Values estimated by a neural network for materials that may not exist (not first-principles results).

crystal; method; remark; electron barrier from the first layer into the second [eV]
junction between Ga₀.₆₂₅In₀.₃₇₅P and In₀.₅Al₀.₄₃₇₅Ga₀.₀₆₂₅P, coherently strained to (110)-oriented GaAs; ML-HSE06+SOC; this method failed a lab check; 0.0